52GeO2·32.4HfO2·15.6Al2O3 glass | ML-r²SCAN+rVV10 (remark: a learned potential made the glass) | formation energy -2.6 eV/atom
amorphous As23Ge19Se29S29 | ML-r²SCAN+rVV10 (remark: a learned potential made the glass) | formation energy -0.1 eV/atom
Zr27Se73 glass | ML-r²SCAN+rVV10 (remark: a learned potential made the glass) | formation energy -1.0 eV/atom
48SnO2·29MgO·18ZrO2·5ZnO glass | ML-r²SCAN+rVV10 (remark: a learned potential made the glass) | formation energy -2.4 eV/atom
amorphous Ti29P24Ni26Zr21 | ML-r²SCAN (remark: a learned potential made the glass) | formation energy -0.8 eV/atom
amorphous Mo51Pb49 oxide | ML-r²SCAN+rVV10 (remark: a learned potential made the glass) | formation energy -2.0 eV/atom
Zr0.63Al0.19Si0.18O0.762N0.762 glass | ML-r²SCAN+rVV10 (remark: a learned potential made the glass) | formation energy -2.4 eV/atom
58.2SiO2·26.6Na2O·15.2SrO glass | ML-r²SCAN+rVV10 (remark: a learned potential made the glass) | formation energy -2.8 eV/atom
61Ga2O3·39Nb2O5 glass | ML-r²SCAN+rVV10 (remark: a learned potential made the glass) | formation energy -2.4 eV/atom
88.9WO3·11.1B2O3 glass | ML-r²SCAN+rVV10 (remark: a learned potential made the glass) | formation energy -2.2 eV/atom
63.9SiO2·25.2B2O3·10.9P2O5 glass | ML-r²SCAN+rVV10 (remark: a learned potential made the glass) | formation energy -2.7 eV/atom
36.1B2O3·47.6BaO·16.3ZnO glass | ML-r²SCAN+rVV10 (remark: a learned potential made the glass) | formation energy -2.8 eV/atom
65.8HfO2·29La2O3·5.2ZrO2 glass | ML-r²SCAN+rVV10 (remark: a learned potential made the glass) | formation energy -3.8 eV/atom
71.8SiO2·22.4K2O·5.8P2O5 glass | ML-r²SCAN+rVV10 (remark: a learned potential made the glass) | formation energy -2.8 eV/atom
amorphous In98Se2 oxide | ML-r²SCAN+rVV10 (remark: a learned potential made the glass) | formation energy -1.8 eV/atom
Al0.49Si0.32Hf0.19O1.552N0.135 glass | ML-r²SCAN+rVV10 (remark: a learned potential made the glass) | formation energy -3.0 eV/atom
52.7Al2O3·45HfO2·2.3La2O3 glass | ML-r²SCAN+rVV10 (remark: a learned potential made the glass) | formation energy -3.4 eV/atom
38.5Y2O3·25.4Ta2O5·36.1ZrO2 glass | ML-r²SCAN+rVV10 (remark: a learned potential made the glass) | formation energy -3.6 eV/atom
glassy Al85Ti8B7 | ML-r²SCAN (remark: a learned potential made the glass) | formation energy 0.0 eV/atom
amorphous B61N24C9H6 at 3.013 g/cm³ | ML-r²SCAN+rVV10 (remark: a learned potential made the glass) | formation energy -0.2 eV/atom
amorphous B51Si44Li5 oxide | ML-r²SCAN+rVV10 (remark: a learned potential made the glass) | formation energy -2.7 eV/atom
50BaO·50TiO2 glass | ML-r²SCAN+rVV10 (remark: a learned potential made the glass) | formation energy -3.3 eV/atom
glassy W64Co16Al9Si11 | ML-r²SCAN (remark: a learned potential made the glass) | formation energy 0.2 eV/atom
81GeO2·19Al2O3 glass | ML-r²SCAN+rVV10 (remark: a learned potential made the glass) | formation energy -2.1 eV/atom